Machine-learning estimates, not calculations

1. Pnma YScO$_{3}$(001)/Pm$\bar{3}$m KZnF$_{3}$(110): surrogate r2SCAN+rVV10 work per unit area to separate the interface into two free surfaces 2.29 J m⁻²
2. Im$\bar{3}$m V(100)/Pbca PdSe$_{2}$(001): surrogate r2SCAN+rVV10 (remark: this method failed a lab check: work of separation) work per unit area to separate the interface into two free surfaces 3.42 J m⁻²
3. Pm-3m NdCd(100) on P-4m2 Ga2AsP(001) [zincblende (100)]: surrogate r2SCAN+rVV10 (remark: this method failed a lab check: work of separation) work per unit area to separate the interface into two free surfaces 2.87 J m⁻²
4. Fm$\bar{3}$m Au(100)/Pa$\bar{3}$ PdSb$_{2}$(100): surrogate r2SCAN+rVV10 work per unit area to separate the interface into two free surfaces 1.72 J m⁻²
5. Ce(001)/wurtzite-structured ZnO(10$\bar{1}$0): surrogate r2SCAN+rVV10 (remark: this method failed a lab check: a work of adhesion's change between two substrates) reversible work per unit area to separate the interface into two free surfaces 2.19 J m⁻²
6. P6$_{3}$/mmc C(0001)/Pm$\bar{3}$m TiRu(100): surrogate r2SCAN+rVV10 work per unit area to separate the interface into two free surfaces 2.18 J m⁻²
7. C2/m TaTe$_{2}$(20$\bar{1}$)/P$\bar{3}$m1 Hf$_{2}$N$_{2}$S(0001): surrogate r2SCAN+rVV10 (remark: this method failed a lab check: work of separation) work per unit area to separate the interface into two free surfaces 0.62 J m⁻²
8. Cmc21 Si2N2O(110) on Pmc21 AlGaN2(100) [wurtzite (11-20)]: surrogate r2SCAN+rVV10 work per unit area to separate the interface into two free surfaces 3.29 J m⁻²
9. Immm Ti3B4(001) on P213 CoSi(110): surrogate r2SCAN+rVV10 work per unit area to separate the interface into two free surfaces 3.64 J m⁻²
10. R-3m HgIn(01-12) on P21/c MoO2(10-1): surrogate r2SCAN+rVV10 work per unit area to separate the interface into two free surfaces 0.9 J m⁻²
11. Cmcm CrB(010)/Im$\bar{3}$m Na(100): surrogate r2SCAN+rVV10 work per unit area to separate the interface into two free surfaces 1.25 J m⁻²
12. Pnma PdGe(111) on Fm-3m Au(110): surrogate r2SCAN+rVV10 work per unit area to separate the interface into two free surfaces 2.3 J m⁻²
13. Im-3m Mo(111) on P6/mmm MgB2(10-11): surrogate r2SCAN+rVV10 work per unit area to separate the interface into two free surfaces 3.38 J m⁻²
14. Fm$\bar{3}$m Co$_{2}$FeSi(110)/P2$_{1}$2$_{1}$2 Pd$_{7}$Se$_{4}$(100): surrogate r2SCAN+rVV10 work per unit area to separate the interface into two free surfaces 2.79 J m⁻²
15. P4/mmm TiAl(101) on Fm-3m Co(100): surrogate r2SCAN+rVV10 work per unit area to separate the interface into two free surfaces 4.89 J m⁻²
16. C2/m Ti$_{8}$Se$_{3}$(20$\bar{1}$)/Fm$\bar{3}$m Al(110): surrogate r2SCAN+rVV10 work per unit area to separate the interface into two free surfaces 3.52 J m⁻²
17. Im$\bar{3}$m W(110)/C2/m As$_{2}$Te$_{3}$(100): surrogate r2SCAN+rVV10 (remark: this method failed a lab check: work of separation) work per unit area to separate the interface into two free surfaces 2.72 J m⁻²
18. Pm$\bar{3}$m CsAu(100)/Fm$\bar{3}$m MgO(100): surrogate r2SCAN+rVV10 work per unit area to separate the interface into two free surfaces 0.39 J m⁻²
19. P$\bar{3}$m1 Ta$_{2}$C(01$\bar{1}$1)/P$\bar{3}$m1 SrMg$_{2}$Sb$_{2}$(0001): surrogate r2SCAN+rVV10 (remark: this method failed a lab check: work of separation) work per unit area to separate the interface into two free surfaces 1.58 J m⁻²
20. I4/m Hf5Te4(110) on I4/mmm NbPd3(001): surrogate r2SCAN+rVV10 work per unit area to separate the interface into two free surfaces 2.22 J m⁻²
21. Cmcm NiB(010)/P$\bar{3}$m1 Hf$_{2}$N$_{2}$S(01$\bar{1}$1): surrogate r2SCAN+rVV10 (remark: this method failed a lab check: work of separation) work per unit area to separate the interface into two free surfaces 1.21 J m⁻²
22. Fm$\bar{3}$m Pd(111)/P$\bar{3}$m1 MgAl$_{2}$C$_{2}$(10$\bar{1}$1): surrogate r2SCAN+rVV10 (remark: this method failed a lab check: work of separation) work per unit area to separate the interface into two free surfaces 2.68 J m⁻²
23. I4/mcm Ta$_{5}$Ge$_{3}$(101)/Im$\bar{3}$m Na(111): surrogate r2SCAN+rVV10 work per unit area to separate the interface into two free surfaces 1.35 J m⁻²
24. Pnma TiSi(001)/Pnma Cs$_{2}$S(101): surrogate r2SCAN+rVV10 (remark: this method failed a lab check: work of separation) work per unit area to separate the interface into two free surfaces 0.91 J m⁻²
25. I$\bar{4}$2d CaGeN$_{2}$(001)/Pm$\bar{3}$m SrTiO$_{3}$(100): surrogate r2SCAN+rVV10 work per unit area to separate the interface into two free surfaces 2.47 J m⁻²
26. Fm$\bar{3}$m Ir$_{2}$P(100)/Pnma YF$_{3}$(111): surrogate r2SCAN+rVV10 (remark: this method failed a lab check: work of separation) work per unit area to separate the interface into two free surfaces 0.66 J m⁻²
27. P4/mmm FePt(001)/I4/mmm Ca$_{4}$Bi$_{2}$O(001): surrogate r2SCAN+rVV10 (remark: this method failed a lab check: work of separation) work per unit area to separate the interface into two free surfaces 1.5 J m⁻²
28. Cmc2$_{1}$ BaMgF$_{4}$(010)/R$\bar{3}$m KErS$_{2}$(10$\bar{1}$4): surrogate r2SCAN+rVV10 work per unit area to separate the interface into two free surfaces 0.66 J m⁻²
29. Pnma Ni$_{2}$Ge(100)/I4/mmm VNi$_{3}$(101): surrogate r2SCAN+rVV10 work per unit area to separate the interface into two free surfaces 4.57 J m⁻²
30. R$\bar{3}$m YOF(0001)/P$\bar{3}$m1 TiS$_{2}$(0001): surrogate r2SCAN+rVV10 work per unit area to separate the interface into two free surfaces 0.32 J m⁻²
31. P6$_{3}$/mmc Zr$_{2}$InN(0001)/Fd$\bar{3}$m Si(111): surrogate r2SCAN+rVV10 (remark: this method failed a lab check: work of separation) work per unit area to separate the interface into two free surfaces 3.62 J m⁻²
32. P6$_{3}$/mmc Cd(10$\bar{1}$0)/P6$_{3}$/mmc Ru(10$\bar{1}$0): surrogate r2SCAN+rVV10 work per unit area to separate the interface into two free surfaces 3.02 J m⁻²